AgZr8 (Imm2) by ML-DFT-r2SCAN -> predicted energy band gap 0.00 eV